glassy GeAsSeS (atomic ratio Ge:As:Se:S = 5:25:55:15) was studied in ML-r2SCAN+D3 (remark: a learned potential made the glass), where its predicted band gap E$_{g}$ excluding band-tail states equals 1.78 eV.
amorphous Ge31Ga7Si8As32S22 was studied in ML-r2SCAN+D3 (remark: a learned potential made the glass), where its predicted band gap E$_{g}$ excluding band-tail states equals 1.42 eV.
glassy Al–Sr–Y–O (20.9 at.% Al, 17.9 at.% Sr, 4.8 at.% Y and 56.4 at.% O) was studied in ML-r2SCAN meta-GGA (remark: a learned potential made the glass), where its predicted bandgap with tail states equals 3.76 eV.
glassy SbSeS (atomic ratio Sb:Se:S = 17:18:65) was studied in ML-HSE06 hybrid DFT (remark: a learned potential made the glass), where its predicted band gap E$_{g}$ excluding band-tail states equals 2.06 eV.